Estimated by a model fitted to DFT

Q: What does surrogate HSE06 give for In on Ga's site next to Se on O's site in β-Ga2O3?
A: The stabilization energy of the pair in In_Ga(0) + Se_O(+4) → In_Ga–Se_O(+4) is -0.13 eV.

Task: estimate the ML-estimated HSE06 result for the O_Hf-Zr_Hf pair in ferroelectric orthorhombic HfO2.
Answer: defect-pair binding energy for O_Hf(+1) + Zr_Hf(0) → O_Hf–Zr_Hf(+1) 0.14 eV

Task: estimate the ML-predicted HSE06 result for the Si_Ga-Be_i complex in wurtzite GaN.
Answer: binding energy at E_F = mid-gap -0.97 eV

Q: What does surrogate HSE06 give for one N atom in an interstitial position adjacent to the I_Si substitutional defect in silicon?
A: The neutral-state association energy is 1.45 eV.

Task: estimate the ML-HSE06 result for the first-neighbour pair formed by N on the O sublattice and a single Ba atom replacing Si in α-quartz SiO2.
Answer: binding energy associated with Ba_Si(-1) + N_O(0) → Ba_Si–N_O(-1) 2.17 eV

Q: What does estimated HSE06 give for a complex of a single Al atom replacing Zr and Si occupying one Zr site at nearest-neighbour separation in monoclinic ZrO2?
A: The binding energy (attraction positive) for Al_Zr(-1) + Si_Zr(0) → Al_Zr–Si_Zr(-1) is 0.68 eV.

Task: estimate the ML-predicted HSE06 result for a complex of C on the O site and a Na interstitial in wurtzite ZnO.
Answer: energy lowering upon pairing, C_O(+2) + Na_i(+1) → C_O–Na_i(+3) -0.57 eV

Task: estimate the surrogate HSE06 result for a nearest-neighbor pair of Hf at a B site and a B atom occupying a N site in h-BN in P63/mmc (remark: shallow levels aren't counted).
Answer: transition level for +3/+1 relative to the VBM 0.43 eV

Task: estimate the surrogate HSE06 result for Nb migration by the interstitial mechanism in HfSiO4 in I41/amd (zircon-type, charge +2).
Answer: long-range migration barrier 0.54 eV

Task: estimate the estimated HSE06 result for an Al_In substitution next to zinc on the gallium site in InGaZnO4 in P2/m (an ordered alloy) (remark: shallow levels aren't counted).
Answer: transition level above valence band (+1/0) 0.17 eV

Q: What does ML-HSE06 give for Cl on N's site next to Hf on Si's site in sinoite (Si2N2O)?
A: The binding energy (Fermi level at mid-gap) is 0.59 eV.

Task: estimate the surrogate HSE06 result for boron at a carbon site paired with hydrogen replacing a carbon atom in C in Fd-3m.
Answer: E_B (neutral) 1.66 eV

Task: estimate the ML-estimated r2SCAN result for the Ca interstitial in the +2 charge state in SiC in F-43m (3C).
Answer: long-range migration barrier 2.25 eV

Task: estimate the estimated HSE06 result for one Re atom in place of a host Mo atom as a nearest neighbour of the In_Mo substitutional defect in 2H-MoS2 in P63/mmc.
Answer: binding energy of the complex formed via In_Mo(-1) + Re_Mo(+1) → In_Mo–Re_Mo(0) 0.43 eV

Q: What does ML-predicted HSE06 give for the Mn_Ga-Ti_Ga complex in 3C-GaP (remark: shallow levels aren't counted)?
A: The transition level below conduction band (0/-1) is 0.96 eV.

Task: estimate the ML-predicted HSE06 result for a single C atom replacing Ti next to Al occupying one Ti site in anatase TiO2.
Answer: complex binding energy with E_F at the conduction band's bottom 0.36 eV